Estimates, from a fitted model

# ML-estimated band gap [eV]
B<sub>4</sub>H<sub>2</sub>O<sub>9</sub>Sr<sub>2</sub> is 6.35
Ag2HgSiS4 is 2.20
CuGeIrSe4 is 0.75
C5.76Sb0.24H6 is 2.45
CsNbAs2Se7 is 1.32
La3GaSe6 is 1.75
ReSn2Se2S4 is 1.00
copper gallium chromium oxide (CuGa<sub>0.3</sub>Cr<sub>0.7</sub>O<sub>2</sub>) is 2.93
O<sub>4</sub>SiSrZn is 5.81
V4Cu9Cl2Te18 is 0.50
CaF<sub>6</sub>Te is 5.98
KAsPbS4 is 2.03
CILa<sub>2</sub>N<sub>3</sub> is 3.04
sodium magnesium oxide (Na<sub>0.02</sub>Mg<sub>0.98</sub>O) is 7.79
C<sub>6</sub>N<sub>6</sub>Sn<sub>2</sub>Zn is 4.28
P<sub>2</sub>RbTe<sub>8</sub>Zn is 1.19